However they are worded, all statements below give machine-learned estimates of the named method's results, not calculations or measurements. Some random noise has been added.

With ML-DFT (r2SCAN), the interface segregation energy (referenced to the dopant inside the semiconductor, negative if the best interface site attracts it) for amorphous TiO2 on Si(001) with tellurium occupying one Si site at the interface (remark: an idealized interface; a learned potential made the glass) is -0.41 eV.
Result for hafnium at an interstitial site at the interface between amorphous Sc0.8Y0.2O1.5 and Si(001) (remark: an idealized interface; a learned potential made the glass), ML-DFT (r2SCAN) level, segregation energy (negative when the best interface site is more stable than a site inside the semiconductor): -2.40 eV.
For a substitutional tin atom at the buried interface of GdSi-covered Ge(110) (remark: an idealized interface), the best-site segregation energy expected from ML-DFT (r2SCAN) is about -0.3 eV.
The segregation energy (final minus initial energy as the dopant leaves the semiconductor interior for the best interface site) obtained with ML-DFT (r2SCAN) for zinc at a site normally held by Si sitting between the amorphous Ta0.9Nb0.1O2.5 film and the Si(001) surface (remark: an idealized interface; a learned potential made the glass) is 0.1 eV.
With ML-DFT (r2SCAN), the interfacial segregation energy for a substitutional beryllium atom at the junction of Zr2Ag (relaxed from COD 1509570) and Si(001) (remark: an idealized interface) is -2.00 eV.
The ML-DFT (r2SCAN) result for the segregation energy (best interface site versus semiconductor bulk, negative values favour pile-up) of arsenic at a site normally held by Si at the junction of TaB (relaxed from COD 2310099) and Si(110) (remark: an idealized interface) is -0.6 eV.
ML-DFT (r2SCAN) puts the segregation energy (negative when the best interface site is more stable than a site inside the semiconductor) for interstitial zirconium at the interface of Ge(001) with an overlayer of W (remark: an idealized interface) at -2.02 eV.
Entry for one iron atom in an interstitial position where amorphous Al2Si2O7 meets Ge(001) (remark: an idealized interface; a learned potential made the glass): ML-DFT (r2SCAN) interface segregation energy (referenced to the dopant inside the semiconductor, negative if the best interface site attracts it) = -1.5 eV.
For amorphous Hf0.6Mg0.4O1.6 on Si(001) with substitutional magnesium on the Si site at the interface (remark: an idealized interface; a learned potential made the glass), the ML-DFT (r2SCAN) bulk-to-interface segregation energy is -2.26 eV.
Modelling an interface between ZrSi and Si(110) containing the Ni_i defect (remark: an idealized interface) with ML-DFT (r2SCAN), one finds that the minimum segregation energy (interface minus semiconductor interior, at the most favourable site) is -1.6 eV.
